monoclinic Cs₃Ta₃O₆(BO₃)₂ (No. 6) | ML-DFT-r2SCAN | electron band mass: 0.71 m0
Te14ZnVO16 (P4/mmm) | ML-r2SCAN+U | electron band mass: 0.72 m0